Surrogate-model predictions

Imm2 Cu2SnTe3(101) on P-3m1 AgScSe2(0001) by ML-r²SCAN+rVV10 (remark: this method failed a lab check: work of separation) -> ideal work of separation (W_sep) 1.01 J/m²
film of tin monosulfide (100) [Pnma] on barium aluminate (0001) [P6_322] by ML-r²SCAN+rVV10 -> ideal work of separation (W_sep) 0.62 J/m²
film of Ti8C5 (01-12) [R-3m] on dimolybdenum nitride (001) [I4_1/amd] by ML-r²SCAN+rVV10 -> ideal work of separation (W_sep) 4.98 J/m²
P63/mmc V2GaC(0001) on Pna21 ZnCl2(100) by ML-r²SCAN+rVV10 (remark: this method failed a lab check: work of separation) -> ideal work of separation (W_sep) 2.05 J/m²
film of zinc sulfide (10-10) [P6_3mc] [4H polytype] on boron nitride (110) [F-43m] by ML-r²SCAN+rVV10 -> ideal work of separation (W_sep) 0.47 J/m²
Ir(111) on CdF2(110) (fluorite structure) by ML-r²SCAN+rVV10 (remark: this method failed a lab check: a work of adhesion's change between two substrates) -> separation work 1.08 J/m²
Fm-3m Ni(100) on Cmcm LaRh(010) by ML-r²SCAN+rVV10 -> ideal work of separation (W_sep) 2.85 J/m²
film of Nb4O5 (100) [P4_2/nmc] on YGe3 (010) [Cmcm] by ML-r²SCAN+rVV10 -> ideal work of separation (W_sep) 2.54 J/m²
film of TbMg (100) [Pm-3m] on Ru5Si3 (010) [Pbam] by ML-r²SCAN+rVV10 -> ideal work of separation (W_sep) 3.87 J/m²
Pnma PtSi(101) on Pm-3m LaZn(110) by ML-r²SCAN+rVV10 -> ideal work of separation (W_sep) 3.15 J/m²
film of nickel antimonide (10-10) [P6_3/mmc] on HoTl (100) [Pm-3m] by ML-r²SCAN+rVV10 -> ideal work of separation (W_sep) 2.59 J/m²
film of Ta3B2 (110) [P4/mbm] on mercury polonide (100) [Fm-3m] by ML-r²SCAN+rVV10 -> ideal work of separation (W_sep) 2.78 J/m²
film of lanthanum oxysulfide (0001) [P-3m1] on barium zirconate (100) [Pm-3m] by ML-r²SCAN+rVV10 -> ideal work of separation (W_sep) 1.27 J/m²
P63/mmc Re(0001) on Pm-3m SrTl(110) by ML-r²SCAN+rVV10 -> ideal work of separation (W_sep) 2.33 J/m²
film of yttrium disilicide (11-20) [P6/mmm] on tantalum arsenide (103) [I4_1md] by ML-r²SCAN+rVV10 -> ideal work of separation (W_sep) 1.58 J/m²
Al(001) on TiSi2(010) (C49 structure) by ML-r²SCAN+rVV10 (remark: this method has passed no lab check, and failed one on pairs that react) -> separation work 2.66 J/m²